Rough figures, taken from calculations and perturbed at random

approximate HSE06 gives a substitutional Hf impurity at the In site complexed with a substitutional Si impurity at the In site in bixbyite indium(III) oxide a binding energy (positive if they attract) (Hf_In(+1) + Si_In(+1) → Hf_In–Si_In(+2)) of 0.33 eV.
approximate HSE06 gives a substitutional Ta impurity at the Sn site complexed with a missing Sn atom in rutile stannic oxide [P4_2/mnm] (remark: Ta_Sn–v_Sn(+1) can rearrange into a lower defect; the host may rearrange around Ta_Sn–v_Sn(+1); Ta_Sn–v_Sn can rearrange into a lower defect; v_Sn(0) can rearrange into a lower defect; the host may rearrange around v_Sn(0); v_Sn can rearrange into a lower defect) a binding energy (positive if they attract) (Ta_Sn(+1) + v_Sn(0) → Ta_Sn–v_Sn(+1)) of 1.37 eV.
approximate HSE06 gives a missing W atom complexed with the H interstitial in 2H-tungsten diselenide a binding energy (positive if they attract) (Fermi level at the valence band's top) of 0.5 eV.
approximate r²SCAN gives Cu interstitial migration in Si (silicon) (net charge 0, unpaired electrons: 1) (remark: At the lowest form or the saddle a carrier is only weakly bound, and spreads over much of the supercell) a migration barrier (in all three dimensions) of 0.78 eV.